Learned estimates of DFT results for known or invented materials (not first-principles results)

Sc3SiC in #63, neutral Si monovacancy (V(Si)), Si-rich | ML-r²SCAN | formation energy before geometry optimization: 3.08 eV
YSbSe3 in R3m, neutral Y vacancy, Y-rich | ML-r2SCAN+rVV10 | formation energy before geometry optimization: 7.6 eV
Ti2GeBe3 in #20, neutral Be monovacancy (V(Be)), Be-rich | ML-r²SCAN | formation energy before geometry optimization: 1.85 eV
Ca2MgPdBi4 in #119, neutral Ca monovacancy (V(Ca)), Ca-rich | ML-r2SCAN+rVV10 | formation energy before geometry optimization: 3.21 eV
AlRhZrO5 in P63mc, neutral O vacancy, O-rich | ML-r²SCAN | formation energy before geometry optimization: 5.03 eV
Pu2Cu5B4 in #69, neutral B monovacancy (V(B)), B-rich | ML-r²SCAN | formation energy before geometry optimization: 1.75 eV
NaLi7Al8C8 in #2, neutral Li monovacancy (V(Li)), Li-rich | ML-r²SCAN | formation energy before geometry optimization: 2.00 eV
LaRhSi2 in #63, neutral Rh monovacancy (V(Rh)), Rh-rich | ML-r²SCAN | formation energy before geometry optimization: 2.85 eV